# Neural-network predictions

ML-r2SCAN+rVV10 with HSE06 band edges run on trigonal MgBr2 (0001)/tetragonal BaTe3 (100) heterojunction, coincidence cell 2 finished: valence band step from the substrate to the film = -2.38 eV